Estimated by a model fitted to DFT

{"compound": "SnO", "space_group": "P4/nmm", "system": "Be in interstitial configuration in charge state +2, tetragonal", "method": "surrogate r2SCAN", "hopping barrier for long-range diffusion [eV]": 0.74}
{"compound": "ZrO2", "space_group": "P42/nmc", "system": "Sn migration by the interstitial mechanism, tetragonal, charge 0", "method": "surrogate HSE06", "migration enthalpy [eV]": 1.31}
{"compound": "YOF", "system": "interstitial La in the +3 charge state, rhombohedral", "method": "ML-estimated r2SCAN", "migration enthalpy [eV]": 2.38}
{"compound": "Si3N4", "space_group": "P63/m", "system": "Ga_i, q = 0, β-phase", "method": "ML-predicted r2SCAN", "long-range migration barrier [eV]": 0.27}